The following values are all machine-learning estimates of the named functional's results, rather than calculations or measurements. Some random noise has been added.

Going by ML-predicted DFT-r2SCAN, the relaxed work of separation (cost per unit area of detaching the film, with the impurity on the more favourable face) for the Au(001)/ZnF2(110) stack with 9.7e14 F atoms per square centimetre between the layers (remark: not checked against measurements) should be 0.8 J/m2.
What does ML-predicted r²SCAN+rVV10 give for the relaxed separation work of the Ca(001)/ScB2(10-11) boundary decorated with Cl at 3.2 atoms per nm² (remark: this method has passed no lab check, and failed one on pairs that react)? 1.6 J/m2.
The ML-predicted r²SCAN+rVV10 prediction for the relaxed interfacial work of separation of Sb(0001) in contact with ε-TaN-structured TaN(10-11) across an interface containing C at 4.5 atoms per nm² (remark: this method has passed no lab check, and failed one on pairs that react) is 0.59 J/m2.
Density functional theory with ML-predicted DFT-r2SCAN puts the relaxed work of separation (cost per unit area of detaching the film, with the impurity on the more favourable face) for the interface between V(110) and LaInO3(100) containing P at 0.62 monolayer coverage (remark: not checked against measurements) at 0.9 J/m2.
Here the work of separation (relaxed, with the impurity staying on whichever surface gives the lower energy) for CuZn(110) deposited over Mn at 3/4 monolayer coverage on GaN(10-10) (remark: not checked against measurements) is given by ML-predicted DFT-r2SCAN as about 2.5 J/m2.
ML-predicted DFT-r2SCAN | the Rh(001)/BaWO4(001) interface after the addition of C at a dose of 4.8e14 cm^-2 (remark: not checked against measurements) | relaxed work of separation (cost per unit area of detaching the film, with the impurity on the more favourable face) | about 0.03 J/m2
System: Fe(110) on MoB(112) with 1.0e15 atoms/cm² of P trapped beneath the film (remark: this method has passed no lab check, and failed one on pairs that react); functional: ML-predicted r²SCAN+rVV10; work of separation: about 2.18 J/m2.
With exchange and correlation described by ML-predicted DFT-r2SCAN, the relaxed interfacial work of separation for the Al(111)/LaB6(111) interface with C at 0.85 monolayer coverage (remark: not checked against measurements) is 1.01 J/m2.
